Properties predicted by machine learning for real and hypothetical materials (not first-principles results):

1. Li2Sn2SrTe4 (R-3m): ML-r2SCAN+rVV10 (remark: without LO-TO splitting) highest zone-center phonon frequency 308 cm-1
2. Na2O5Si2 (I41): ML-r2SCAN meta-GGA (remark: without LO-TO splitting) highest zone-center phonon frequency 1128 cm-1
3. H5HgK3 (I4/mcm): ML-r2SCAN meta-GGA (remark: without LO-TO splitting) highest zone-center phonon frequency 1666 cm-1
4. Hg2MgSe2Te (Cmc21): ML-r2SCAN+rVV10 (remark: without LO-TO splitting) highest zone-center phonon frequency 286 cm-1
5. AuHfBi2 (Pbam): ML-r2SCAN meta-GGA (remark: without LO-TO splitting) highest zone-center phonon frequency 158 cm-1
6. CuMoO4 (P42/mbc): ML-r2SCAN meta-GGA (remark: without LO-TO splitting) highest zone-center phonon frequency 941 cm-1
7. Mn2OBr2 (I4/mmm): ML-r2SCAN+U (remark: without LO-TO splitting) highest zone-center phonon frequency 524 cm-1
8. NaGaO2 (I-42d): ML-r2SCAN meta-GGA (remark: without LO-TO splitting) highest zone-center phonon frequency 697 cm-1
9. Al2Co5FeGe3 (P3): ML-r2SCAN meta-GGA (remark: without LO-TO splitting) highest zone-center phonon frequency 357 cm-1
10. BaC3CoGeN3S (Cc): ML-r2SCAN+U (remark: without LO-TO splitting) highest zone-center phonon frequency 2171 cm-1
11. AgS3TlU (Cmcm): ML-r2SCAN+rVV10 (remark: without LO-TO splitting) highest zone-center phonon frequency 304 cm-1
12. Al2BaC2 (P-3m1): ML-r2SCAN meta-GGA (remark: without LO-TO splitting) highest zone-center phonon frequency 591 cm-1
13. Ba2YMg4NbO10 (P-1): ML-r2SCAN meta-GGA (remark: without LO-TO splitting) highest zone-center phonon frequency 755 cm-1
14. PbO (P42/mmc): ML-r2SCAN meta-GGA (remark: without LO-TO splitting) highest zone-center phonon frequency 443 cm-1
15. Zn2SeS (I-42d): ML-r2SCAN+rVV10 (remark: without LO-TO splitting) highest zone-center phonon frequency 312 cm-1
16. Ga6In2S6Se4Sr (C2/m): ML-r2SCAN+rVV10 (remark: without LO-TO splitting) highest zone-center phonon frequency 368 cm-1
17. InS8Zr4 (F-43m): ML-r2SCAN+rVV10 (remark: without LO-TO splitting) highest zone-center phonon frequency 357 cm-1
18. Ba3MoO6 (P21/c): ML-r2SCAN+U (remark: without LO-TO splitting) highest zone-center phonon frequency 745 cm-1
19. Fe3Ir2O9Sc (P63/mcm): ML-r2SCAN meta-GGA (remark: without LO-TO splitting) highest zone-center phonon frequency 715 cm-1
20. Ni2Sc2O5 (P-1): ML-r2SCAN+U (remark: without LO-TO splitting) highest zone-center phonon frequency 648 cm-1
21. K2SrCaF6 (Ama2): ML-r2SCAN meta-GGA (remark: without LO-TO splitting) highest zone-center phonon frequency 414 cm-1
22. Co2CuGe (Fm-3m): ML-r2SCAN meta-GGA (remark: without LO-TO splitting) highest zone-center phonon frequency 276 cm-1
23. Li3TaTe4 (P21/c): ML-r2SCAN+rVV10 (remark: without LO-TO splitting) highest zone-center phonon frequency 329 cm-1
24. BeO4Sr (C2/m): ML-r2SCANh (remark: without LO-TO splitting) highest zone-center phonon frequency 1205 cm-1
25. Al3N4NaSr (P-1): ML-r2SCAN meta-GGA (remark: without LO-TO splitting) highest zone-center phonon frequency 829 cm-1
26. Cs2O12TeW3 (P31c): ML-r2SCAN meta-GGA (remark: without LO-TO splitting) highest zone-center phonon frequency 982 cm-1
27. Y4AuSe3 (Cmmm): ML-r2SCAN meta-GGA (remark: without LO-TO splitting) highest zone-center phonon frequency 200 cm-1
28. CoCr10N10Nb (Ima2): ML-r2SCAN meta-GGA (remark: without LO-TO splitting) highest zone-center phonon frequency 681 cm-1
29. InMoN2 (P42/mmc): ML-r2SCAN meta-GGA (remark: without LO-TO splitting) highest zone-center phonon frequency 724 cm-1
30. AsCaLaS (R3m): ML-r2SCAN+rVV10 (remark: without LO-TO splitting) highest zone-center phonon frequency 237 cm-1
31. Ba3S7Th (Imm2): ML-r2SCAN+rVV10 (remark: without LO-TO splitting) highest zone-center phonon frequency 496 cm-1
32. O9ScV3 (P21): ML-r2SCAN+rVV10 (remark: without LO-TO splitting) highest zone-center phonon frequency 1042 cm-1